# Learned estimates of DFT results for materials that may not exist (not calculations)

compound  symmetry  case  method  remark  (0/-1) level relative to the valence band maximum [eV]
SiTiO4  #2  Cl atom occupying an O lattice site  ML-hybrid DFT (HSE06)  further charges may be stable  4.89
AlGa2SbTe6  #1  Te monovacancy  ML-r²SCAN+rVV10 with HSE06 band edges  further charges may be stable  0.90
aluminum tantalate  #12  antisite Ta on the Al sublattice  ML-DD-RSH-CAM  further charges may be stable  6.31
zinc sulfide  #186  Li atom occupying a Zn lattice site  ML-hybrid DFT (HSE06)  further charges may be stable  0.20
TiLi8S6  #185  P atom occupying a S lattice site  ML-DD-RSH-CAM  further charges may be stable  2.37
Sr7Zr(BO3)6  R-3  Fe on B's site  ML-hybrid DFT (HSE06)  further charges may be stable  3.26
InFeF4  #15  F monovacancy  ML-DD-RSH-CAM  further charges may be stable  2.64
RuBa2O4  #139  Ba monovacancy  ML-hybrid DFT (HSE06)  further charges may be stable  0.14
Nd4Ta2O11  P-1  W on Ta's site  ML-hybrid DFT (HSE06)  further charges may be stable; 4f levels left out  4.31
silver sulfate  #70  C atom occupying an O lattice site  ML-r²SCAN with HSE06 band edges  further charges may be stable  2.13
ordered Mg0.5Zn0.5P2  #76  antisite Zn on the P sublattice  ML-r²SCAN with HSE06 band edges  further charges may be stable  1.41
Al4P6O18  #5  Al monovacancy  ML-hybrid DFT (HSE06)  further charges may be stable  1.17
antimony selenide  #11  antisite Se on the Sb sublattice  ML-hybrid DFT (HSE06)  further charges may be stable  0.15
MgBeSn2P4  I-4  Li on Be's site  ML-r²SCAN with HSE06 band edges  further charges may be stable  0.07
silver aluminum sulfide  #166  Ag monovacancy  ML-hybrid DFT (HSE06)  further charges may be stable  0.11
calcium fluoride  #62  S atom occupying a F lattice site  ML-r²SCAN with HSE06 band edges  further charges may be stable  4.74
rhombohedral scandium fluoride  #167  F monovacancy  ML-DD-RSH-CAM  further charges may be stable  9.34
Sr3BO3As  #194  antisite O on the As sublattice  ML-DD-RSH-CAM  further charges may be stable  2.86
Tl3RbK4Te4  #136  K monovacancy  ML-r²SCAN+rVV10 with HSE06 band edges  further charges may be stable  0.26
Ag3Zn4MnP3O15  #83  antisite Ag on the Zn sublattice  ML-hybrid DFT (HSE06)  further charges may be stable  1.14
InCu2BSe4  #5  Cu monovacancy  ML-DD-RSH-CAM  further charges may be stable  0.06
yttrium oxide  #206  Al atom occupying an Y lattice site  ML-hybrid DFT (HSE06)  further charges may be stable  5.34
Ga2CuSbS2  #119  S monovacancy  ML-r²SCAN with HSE06 band edges  further charges may be stable  0.54
MgAg2SiSe3Te  #8  Ag monovacancy  ML-r²SCAN with HSE06 band edges  further charges may be stable  0.10